# Predictions of a model fitted to DFT for possibly hypothetical materials (not calculations)

AlTi2O5 (Cmc21) was studied in ML-DFT (r2SCAN), where its predicted band gap equals 0.09 eV.